{"formula": "Ag8SF6", "sg": "R-3", "xc": "ML-r2SCAN meta-GGA", "electronic contribution to the dielectric constant": 5.89}
{"formula": "InDy2SbO7", "sg": "Imma", "xc": "ML-HSE06, on the structure from r2SCAN", "electronic contribution to the dielectric constant": 3.82}
{"formula": "MgRbO3", "sg": "P21/m", "xc": "ML-HSE06 hybrid DFT", "electronic contribution to the dielectric constant": 2.37}
{"formula": "C13H21NO2", "sg": "P-1", "xc": "ML-r2SCAN meta-GGA", "r2SCAN-calculated ε_inf": 2.54}
{"formula": "NpY3K3S8", "sg": "R-3m", "xc": "ML-r2SCAN meta-GGA", "electronic contribution to the dielectric constant": 4.44}
{"formula": "Mn2SSe", "sg": "R-3m", "xc": "ML-HSE06 hybrid DFT", "electronic contribution to the dielectric constant": 7.55}
{"formula": "VTi2Ba3O9", "sg": "C2/m", "xc": "ML-HSE06 hybrid DFT", "electronic contribution to the dielectric constant": 5.43}
{"formula": "Bi2TmO4At", "sg": "P1", "xc": "ML-r2SCAN meta-GGA", "electronic contribution to the dielectric constant": 6.44}
{"formula": "TaCu2AgTeSe3", "sg": "Cm", "xc": "ML-r2SCAN meta-GGA", "r2SCAN-calculated ε_inf": 6.75}
{"formula": "CrAs3O9", "sg": "P21/c", "xc": "ML-HSE06 hybrid DFT", "electronic contribution to the dielectric constant": 2.96}
{"formula": "TlKBr4", "sg": "Pnna", "xc": "ML-HSE06 hybrid DFT", "electronic contribution to the dielectric constant": 3.35}
{"formula": "Al2Ru", "sg": "I4/mmm", "xc": "ML-r2SCAN meta-GGA", "r2SCAN-calculated ε_inf": 17.7}
{"formula": "Sr2Be3(PO4)2(TeO3)2", "sg": "P21/c", "xc": "ML-r2SCANh", "electronic contribution to the dielectric constant": 3.01}
{"formula": "MnZrF6·4H2O", "sg": "P21/c", "xc": "ML-r2SCAN+rVV10 and HSE06", "electronic contribution to the dielectric constant": 2.17}
{"formula": "Sr2InAsO6", "sg": "C2/m", "xc": "ML-r2SCAN meta-GGA", "electronic contribution to the dielectric constant": 4.00}
{"formula": "GaBa2O3", "sg": "P1", "xc": "ML-HSE06 hybrid DFT", "electronic contribution to the dielectric constant": 4.24}
{"formula": "SbB2CO6", "sg": "P21/c", "xc": "ML-HSE06 hybrid DFT", "electronic contribution to the dielectric constant": 3.26}
{"formula": "FeK2I4", "sg": "P21", "xc": "ML-HSE06 hybrid DFT", "electronic contribution to the dielectric constant": 3.26}
{"formula": "GaAlAgPSe2", "sg": "Imm2", "xc": "ML-r2SCAN meta-GGA", "r2SCAN-calculated ε_inf": 7.59}
{"formula": "BaV5S7F10", "sg": "C2", "xc": "ML-HSE06 hybrid DFT", "electronic contribution to the dielectric constant": 4.95}
{"formula": "Ga2Sr3O6", "sg": "I4/mmm", "xc": "ML-HSE06 hybrid DFT", "electronic contribution to the dielectric constant": 3.58}
{"formula": "Al3Zr2S5F7", "sg": "P3m1", "xc": "ML-r2SCAN meta-GGA", "electronic contribution to the dielectric constant": 3.92}
{"formula": "PdLa2SiO6", "sg": "C2/m", "xc": "ML-r2SCAN meta-GGA", "r2SCAN-calculated ε_inf": 4.81}
{"formula": "AlCdSbS", "sg": "R3m", "xc": "ML-HSE06 hybrid DFT", "electronic contribution to the dielectric constant": 7.34}
{"formula": "Ba9Sr3La3Ir4O24", "sg": "R-3c", "xc": "ML-r2SCAN+U and HSE06", "electronic contribution to the dielectric constant": 4.72}
{"formula": "Ag2Hg2SbAuF8", "sg": "P21212", "xc": "ML-r2SCAN meta-GGA", "electronic contribution to the dielectric constant": 3.81}
{"formula": "MoGaO4F", "sg": "Pna21", "xc": "ML-HSE06 hybrid DFT", "electronic contribution to the dielectric constant": 3.28}
{"formula": "WZnBa2O6", "sg": "C2/m", "xc": "ML-r2SCAN meta-GGA", "electronic contribution to the dielectric constant": 4.58}
{"formula": "In2Ca3As4", "sg": "Pnnm", "xc": "ML-r2SCAN meta-GGA", "r2SCAN-calculated ε_inf": 10.4}
{"formula": "ScO3H3", "sg": "P63/m", "xc": "ML-HSE06 hybrid DFT", "electronic contribution to the dielectric constant": 3.06}
{"formula": "SnLu2S4", "sg": "Fd-3m", "xc": "ML-r2SCAN meta-GGA", "r2SCAN-calculated ε_inf": 7.08}
{"formula": "Y2Sr2O5", "sg": "Pnnm", "xc": "ML-r2SCAN meta-GGA", "electronic contribution to the dielectric constant": 3.55}